Properties predicted by machine learning for known or invented materials

At the ML-r2SCAN level, LaRh2SnHf (space group P4) shows a Pugh ratio (K/G) of 4.2. At the ML-r2SCAN+rVV10 level, Rb₂MoSe₄ (space group #62) shows a Pugh ratio (K/G) of 1.9. According to ML-r2SCAN, Ca2Ag3AuGa4 (space group P-4m2) has a Pugh ratio (K/G) of 3.6. According to ML-r2SCAN, BaCa4 (space group P4/mbm) has a Pugh ratio (K/G) of 2.0. At the ML-r2SCAN level, Al<sub>2</sub>Au<sub>2</sub>La (space group P4/nmm) shows a Pugh ratio (K/G) of 2.5. According to ML-r2SCAN, Al<sub>2</sub>MnRh<sub>4</sub> (space group R-3m) has a Pugh ratio (K/G) of 2.1. At the ML-r2SCAN level, AuV<sub>3</sub>N (space group Pm-3m) shows a Pugh ratio (K/G) of 1.6. According to ML-r2SCAN+U, C20H28MnNa2O26 (space group C2/m) has a Pugh ratio (K/G) of 2.4. According to ML-r2SCAN, Au3Sn (space group Pm-3m) has a Pugh ratio (K/G) of 8.0. According to ML-r2SCAN, GaInAlN<sub>3</sub> (space group R-3) has a Pugh ratio (K/G) of 2.0. According to ML-r2SCAN+rVV10, SnMg<sub>4</sub>Cl<sub>4</sub>O<sub>5</sub> (space group Cc) has a Pugh ratio (K/G) of 2.2. According to ML-r2SCAN, PdNiGe2 (space group Pmn21) has a Pugh ratio (K/G) of 2.4. At the ML-r2SCAN level, MnSn<sub>2</sub>K<sub>2</sub>O<sub>6</sub>Cl<sub>2</sub> (space group P2<sub>1</sub>) shows a Pugh ratio (K/G) of 1.9. At the ML-r2SCAN level, MoZn<sub>3</sub>N<sub>4</sub> (space group I-42m) shows a Pugh ratio (K/G) of 2.4. At the ML-r2SCAN+rVV10 level, La3SnS2 (space group Immm) shows a Pugh ratio (K/G) of 1.8. At the ML-r2SCAN level, KRbBa₉Mg₁₂Au₁₆ (space group P3̄m1, trigonal) shows a Pugh ratio (K/G) of 2.9. At the ML-r2SCAN level, Ag<sub>2</sub>InCa<sub>2</sub>Sr<sub>2</sub> (space group Imm2) shows a Pugh ratio (K/G) of 2.3. At the ML-r2SCAN level, InTiTaS6 (space group P42nm) shows a Pugh ratio (K/G) of 2.1. According to ML-r2SCAN+rVV10, Bi<sub>2</sub>BaS<sub>4</sub> (space group Cmcm) has a Pugh ratio (K/G) of 2.4. At the ML-r2SCAN+rVV10 level, C<sub>6</sub>H<sub>8</sub>CdClO<sub>3</sub>P (space group C2/c) shows a Pugh ratio (K/G) of 2.4. At the ML-r2SCAN level, Sc<sub>6</sub>MnSe<sub>3</sub>S<sub>2</sub> (space group C2/m) shows a Pugh ratio (K/G) of 1.5. According to ML-r2SCAN, Co<sub>2</sub>Zn<sub>3</sub>Ti<sub>6</sub>Zr<sub>8</sub> (space group P4/m) has a Pugh ratio (K/G) of 2.6. At the ML-r2SCAN+U level, Ra2La2NiTe2O12 (space group R-3) shows a Pugh ratio (K/G) of 2.0. According to ML-r2SCAN, Gd3InO6 (space group R-3) has a Pugh ratio (K/G) of 2.6. At the ML-r2SCAN level, Sc5AuSn3 (space group P321) shows a Pugh ratio (K/G) of 1.8. At the ML-r2SCAN level, Ni<sub>2</sub>Fe<sub>2</sub>La (space group Fddd) shows a Pugh ratio (K/G) of 3.7. According to ML-r2SCAN, Ti<sub>2</sub>SiN<sub>3</sub> (space group P-3m1) has a Pugh ratio (K/G) of 1.8. According to ML-r2SCAN, Zn<sub>5</sub>Ni<sub>6</sub>Mn (space group Fmmm) has a Pugh ratio (K/G) of 2.4. At the ML-r2SCAN level, Hf<sub>5</sub>H<sub>2</sub>C<sub>3</sub> (space group R-3m) shows a Pugh ratio (K/G) of 1.5. At the ML-r2SCAN+rVV10 level, cubic pyrochlore calcium pyroniobate shows a Pugh ratio (K/G) of 1.6. At the ML-r2SCAN level, AuFeCa (space group P4/nmm) shows a Pugh ratio (K/G) of 2.5. At the ML-r2SCAN level, Th3Mn22CoAuC8 (space group P63/mmc) shows a Pugh ratio (K/G) of 1.4.